Machine-learning estimates, not calculations

Task: estimate the surrogate r2SCAN+rVV10 result for V₂GaC(0001) with a V₃Si(100) overlayer.
Answer: work of separation 5 J/m²